compound, symmetry, case, method, remark, result
BaCa₂MoO₆ (barium calcium molybdenum oxide), "R3̄, No. 148", -, ML-r²SCAN+rVV10, -, shear modulus 38.8 GPa
Ge(SO₃)₂, "P2₁/c, No. 14", "vacant O site, in the growth limit that most favours this defect", ML-r²SCAN with HSE06 band edges, further charges may be stable, formation energy with Fermi level in mid gap 1.93 eV
"melt-quenched amorphous As-S-Ge-Se (36 at.% S, 19 at.% Ge and 3 at.% Se, balance As)", -, -, ML-r²SCAN+D3, a learned potential made the glass, formation energy -0.07 eV/atom
Ba₂Si₃O₈, "P2₁/c, No. 14", Zr substituting for Si, ML-r²SCAN with HSE06 band edges, further charges may be stable, transition level above valence band (0/-1) 6.01 eV